Rough figures, taken from calculations and perturbed at random

A vacancy on the Ga sublattice adjacent to a Zn atom occupying a Ga lattice site in GaN was studied in approximate HSE06 hybrid DFT (remark: Zn_Ga–v_Ga can rearrange into a lower defect), where its association energy ((Zn_Ga–V_Ga)²⁻ from Zn_Ga⁻ + V_Ga⁻, energy released on pairing) equals -0.23 eV.

Within approximate HSE06 hybrid DFT, an In atom occupying a Ga lattice site adjacent to a Ca atom occupying a Ga lattice site in monoclinic Ga2O3 is found to have an association energy (Fermi level at the host's own trapped hole's level, energy released on pairing) of 0.12 eV.

Within approximate HSE06 hybrid DFT, Si on In's site next to Zr on In's site in bixbyite In2O3 (space group Ia-3) is found to have an association energy (Fermi level at the host's own trapped hole's level, energy released on pairing) of -0.01 eV.

The N interstitial adjacent to a F atom occupying a C lattice site in 4H-SiC was studied in approximate HSE06 hybrid DFT (remark: F_C–N_i can rearrange into a lower defect; N_i can rearrange into a lower defect), where its association energy ((F_C–N_i)⁺ from F_C⁺ + N_i⁰, energy released on pairing) equals 3.9 eV.